La7In3N2 [Cmmm, no. 65] was studied in ML-r2SCAN+rVV10, where its bulk elastic modulus equals 62 GPa. Within ML-r2SCAN, CuInTiS4 [Imma, no. 74] is found to have a bulk elastic modulus of 86 GPa. Na2CaMgZn6C6 [Cm, no. 8] was studied in ML-r2SCAN, where its bulk elastic modulus equals 66 GPa. Cr2Fe9Pt12Rh [P4/mmm] was studied in ML-r2SCAN, where its bulk elastic modulus equals 218 GPa. KZrSe2 [R-3m, no. 166] was studied in ML-r2SCAN, where its bulk elastic modulus equals 50.0 GPa. Within ML-r2SCAN, Y2Ga3Al [Fmmm] is found to have a bulk elastic modulus of 81 GPa. Within ML-r2SCAN+U+rVV10, SrMnSn2O6 [C2/c, no. 15] is found to have a bulk elastic modulus of 105 GPa. Within ML-r2SCAN+U, Gd2Ti4Fe4O15 [Cmcm, no. 63] is found to have a bulk elastic modulus of 177 GPa.